Estimated by a model fitted to DFT

compound	method	remark	work of separation [J/m²]
Al(001) on TiN(110) (rock salt structure)	ML-predicted r2SCAN+rVV10	this method has passed no lab check, and failed one on pairs that react	2.72
Ca$_{2}$SnO$_{4}$(010) (Pbam) on Sm$_{2}$O$_{2}$S(0001) (P-3m1)	ML-predicted r2SCAN+rVV10	-	1.8
Ni(110) (Fm-3m) on PtTe$_{2}$(0001) (P-3m1)	ML-predicted r2SCAN+rVV10	-	2.36
Ti(0001) on top of SrO-terminated SrTiO$_{3}$(001)	ML-predicted r2SCAN+rVV10	this method failed a lab check: a work of adhesion's change between two substrates	1.62
LiTa$_{3}$O$_{8}$(010) (C2/c) on MgTe(10-10) (P6$_{3}$mc)	ML-predicted r2SCAN+rVV10	-	0.78
Ta$_{3}$Al$_{2}$C(110) (P4$_{1}$32) on Co$_{2}$FeAl(110) (Fm-3m)	ML-predicted r2SCAN+rVV10	-	3.84
Cr(110) on top of InTaO$_{4}$(010)	ML-predicted r2SCAN+rVV10	this method failed a lab check: a work of adhesion's change between two substrates	2.36
RuAl(110) on top of SrMoO$_{3}$(110)	ML-predicted r2SCAN+rVV10	this method has passed no lab check, and failed one on pairs that react	2.09
W(111) (Im-3m) on CaF$_{2}$(110) (Fm-3m)	ML-predicted r2SCAN+rVV10	this method failed a lab check: work of separation	1.19
HfS$_{2}$(0001) (P-3m1) on SnSe(010) (Cmcm)	ML-predicted r2SCAN+rVV10	-	0.4
Na(100) (Im-3m) on TiH$_{2}$(101) (I4/mmm)	ML-predicted r2SCAN+rVV10	-	0.71
ZrPtGe(100) (Pnma) on TbMg(111) (Pm-3m)	ML-predicted r2SCAN+rVV10	-	2.8
Pb(111) on top of Ti$_{2}$N(101)	ML-predicted r2SCAN+rVV10	this method has passed no lab check, and failed one on pairs that react	1.99
MgAg(110) (Pm-3m) on HfTe$_{2}$(0001) (P-3m1)	ML-predicted r2SCAN+rVV10	-	0.78
CsN$_{3}$(112) (I4/mcm) on GaS(0001) (P6$_{3}$/mmc)	ML-predicted r2SCAN+rVV10	-	0.22
CoSi(100) (P2$_{1}$3) on NaMgAs(001) (P4/nmm)	ML-predicted r2SCAN+rVV10	this method failed a lab check: work of separation	1.21
HoS(100) (Fm-3m) on Re(10-11) (P6$_{3}$/mmc)	ML-predicted r2SCAN+rVV10	-	2.51
TaB$_{2}$(10-11) (P6/mmm) on Th$_{2}$N$_{2}$Te(101) (I4/mmm)	ML-predicted r2SCAN+rVV10	this method failed a lab check: work of separation	0.96
Cr$_{3}$C$_{2}$(100) (Pnma) on Fe(100) (Im-3m)	ML-predicted r2SCAN+rVV10	-	5.05
Bi$_{2}$OS$_{2}$(001) (P4/nmm) on GaN(11-20) (P6$_{3}$mc)	ML-predicted r2SCAN+rVV10	-	0.61
VH$_{2}$(111) (Fm-3m) on NbN(10-11) (P-6m2)	ML-predicted r2SCAN+rVV10	-	3.25
Fd-3m NdPt2(110) on Pm-3m NiAl(110)	ML-predicted r2SCAN+rVV10	-	2.98
Ccce AuSn4(001) on P42/mnm IrO2(100)	ML-predicted r2SCAN+rVV10	-	2
MoC(10-10) (P-6m2) on NiSi$_{2}$(110) (Fm-3m)	ML-predicted r2SCAN+rVV10	-	3.29
CuPd(110) on top of YSi(010)	ML-predicted r2SCAN+rVV10	this method has passed no lab check, and failed one on pairs that react	3.16
Fm-3m PaN(100) on I-42m Ag2BaGeS4(001)	ML-predicted r2SCAN+rVV10	this method failed a lab check: work of separation	1.74
Ho(0001) (P6$_{3}$/mmc) on LaZn$_{5}$(0001) (P6/mmm)	ML-predicted r2SCAN+rVV10	-	2.91
Ni$_{2}$Si(001) (Pnma) on Ba$_{2}$ZrS$_{4}$(001) (I4/mmm)	ML-predicted r2SCAN+rVV10	this method failed a lab check: work of separation	1.44
Nb$_{5}$Se$_{4}$(100) (I4/m) on GaF$_{3}$(01-12) (R-3c)	ML-predicted r2SCAN+rVV10	this method failed a lab check: work of separation	0.63
InP(100) (F-43m) on KErS$_{2}$(10-14) (R-3m)	ML-predicted r2SCAN+rVV10	-	0.79
PtSn$_{2}$(111) (Fm-3m) on Ba$_{2}$NF(10-14) (R-3m)	ML-predicted r2SCAN+rVV10	this method failed a lab check: work of separation	1.11
AlF$_{3}$(01-12) (R-3c) on MgCN$_{2}$(01-12) (R-3m)	ML-predicted r2SCAN+rVV10	-	0.86